Estimates for ideal, clean interfaces

ML-r2SCAN+rVV10 run on AgScSe2(10-12) [P-3m1]/SnSe(100) [Pnma] interface finished: work of separation = 0.34 J/m²
ML-r2SCAN+rVV10 run on Bi2O3(010) [P21/c]/FeP2(001) [Pnnm] interface finished: work of separation = 0.86 J/m²
ML-r2SCAN+rVV10 run on R-3c LaCuO3(11-20) on Im-3m K(110) finished: work of separation = 1.76 J/m²
ML-r2SCAN+rVV10 run on P63/mmc Pm(0001) on P63/mcm Zr5Si3(10-11) finished: work of separation = 2.32 J/m²
ML-r2SCAN+rVV10 run on film of Sn(100) on Al-terminated Nb2AlC(0001) (remark: this method has passed no lab check, and failed one on pairs that react) finished: work of separation = 1.84 J/m²
ML-r2SCAN+rVV10 run on PrCd(110) [Pm-3m]/Sn(100) [I41/amd] interface finished: work of separation = 1.72 J/m²
ML-r2SCAN+rVV10 run on VFeSb(110) [F-43m]/Ba3As2O8(01-12) [R-3m] interface finished: work of separation = 1.07 J/m²
ML-r2SCAN+rVV10 run on Immm V3B4(001) on P63/mmc Ti2AlC(0001) finished: work of separation = 4.43 J/m²
ML-r2SCAN+rVV10 run on Mo2N(101) [I41/amd]/PtGe2(110) [Pnnm] interface finished: work of separation = 3.85 J/m²
ML-r2SCAN+rVV10 run on SmRh(111) [Pm-3m]/NaBr(100) [Fm-3m] interface (remark: this method failed a lab check: work of separation) finished: work of separation = 0.64 J/m²
ML-r2SCAN+rVV10 run on film of Ca(111) on B-terminated Ta2B(001) (remark: this method has passed no lab check, and failed one on pairs that react) finished: work of separation = 2.46 J/m²
ML-r2SCAN+rVV10 run on Ti6Ge5(010) [Ibam]/SnSe(010) [Cmcm] interface (remark: this method failed a lab check: work of separation) finished: work of separation = 1.09 J/m²
ML-r2SCAN+rVV10 run on film of Ir(001) on Li3PO4(110) (remark: this method failed a lab check: a work of adhesion's change between two substrates) finished: work of separation = 0.66 J/m²
ML-r2SCAN+rVV10 run on MgSiAs2(100) [I-42d]/CaSnF6(01-12) [R-3] interface finished: work of separation = 0.78 J/m²
ML-r2SCAN+rVV10 run on Cu(110) [Fm-3m]/PdGe(101) [Pnma] interface finished: work of separation = 2.87 J/m²
ML-r2SCAN+rVV10 run on PdGa(100) [P213]/Cu3Au(100) [Pm-3m] interface finished: work of separation = 2.87 J/m²
ML-r2SCAN+rVV10 run on C(111) [Fd-3m]/SrZn2As2(0001) [P-3m1] interface finished: work of separation = 0.69 J/m²
ML-r2SCAN+rVV10 run on Fe3C(110) [Pnma]/NbB2(10-11) [P6/mmm] interface finished: work of separation = 3.46 J/m²
ML-r2SCAN+rVV10 run on B13C2(01-12) [R-3m]/Cu2ZnSnS4(001) [I-4] interface (remark: this method failed a lab check: work of separation) finished: work of separation = 2.79 J/m²
ML-r2SCAN+rVV10 run on film of CuZn(110) on TiAl-terminated Ti3AlC(001) (remark: this method has passed no lab check, and failed one on pairs that react) finished: work of separation = 2.72 J/m²
ML-r2SCAN+rVV10 run on Cu2SnTe3(101) [Imm2]/Nb3Au(100) [Pm-3n] interface finished: work of separation = 2.81 J/m²
ML-r2SCAN+rVV10 run on SrMg(100) [Pm-3m]/BaSnO3(110) [Pm-3m] interface (remark: this method failed a lab check: work of separation) finished: work of separation = 2.35 J/m²
ML-r2SCAN+rVV10 run on film of Sc(0001) on TaC(001) (remark: this method has passed no lab check, and failed one on pairs that react) finished: work of separation = 3.14 J/m²
ML-r2SCAN+rVV10 run on R-3c CaCO3(10-11) on Pca21 ZrO2(210) finished: work of separation = 1.57 J/m²